Surrogate-model predictions

## zircon-type HfSiO4, P occupying one O site with the Na_i defect as its nearest neighbour
surrogate HSE06 results
remark: shallow levels aren't counted
+8/+6 level below the conduction band minimum: 6.99 eV

## Hf0.5Zr0.5O2 in hafnia's polar orthorhombic form, with Hf and Zr in alternate (001) planes, substitutional Li on the Zr site paired with Zn on the Hf sublattice at nearest-neighbour distance
ML-predicted HSE06 results
remark: shallow levels aren't counted
transition level below conduction band (-3/-5): 3.44 eV

## silicon, Mg_Si-F_i complex
estimated HSE06 results
remark: shallow levels aren't counted
energy of the +1/0 transition below the conduction band bottom: 0.78 eV

## bixbyite In2O3 (Ia-3), C_O substitution paired with a vacant indium site
ML-estimated HSE06 results
remark: shallow levels aren't counted
depth of the +5/+3 level below the CBM: 1.28 eV